Approximate values from a learned model for known or invented materials (not first-principles results)

compound & space group & theory & efficiency of an ideal solar cell 0.5 μm thick by direct absorption [%] \\
\hline
Ac4Zn4Ru3RhO24 & P312 & ML-r2SCAN shifted to the HSE06 gap & 30 \\
BaGeTeH3I2 & P-1 & ML-r2SCAN+rVV10 shifted to the HSE06 gap & 6 \\
LiBa2NO & P4/mmm & ML-r2SCAN shifted to the HSE06 gap & 22 \\
InCr3HfSe8 & R3m & ML-r2SCAN shifted to the HSE06 gap & 26 \\